Properties predicted by machine learning for possibly hypothetical materials (not simulated directly)

Calculations on K2PdF6 [P63mc] with ML-r²SCAN+U shifted to the HSE06 gap yield a n_o(589 nm) of 1.64.
With ML-r²SCAN shifted to the HSE06 gap, we obtain for Cs3Ir2H9 [P63/mmc] a n_o(589 nm) of 1.82.
Calculations on Y2HfN2S2 [I4/mmm] with ML-r²SCAN shifted to the HSE06 gap yield a n_o(589 nm) of 2.86.
With ML-r²SCAN+rVV10 shifted to the HSE06 gap, we obtain for Ba4Dy2Te2S5 [P4/mbm] a n_o(589 nm) of 2.61.
Calculations on AlF3 [R-3c] with ML-r²SCAN+U shifted to the HSE06 gap yield a n_o(589 nm) of 1.38.
With ML-r²SCAN+U shifted to the HSE06 gap, we obtain for Bi2CoMnO6 [R-3] a n_o(589 nm) of 3.07.
With ML-r²SCAN+U shifted to the HSE06 gap, we obtain for K2USeO6 [I4/mmm] a n_o(589 nm) of 2.10.
Calculations on Na2Pt(OH)6 [P63/m] with ML-r²SCAN shifted to the HSE06 gap yield a n_o(589 nm) of 1.78.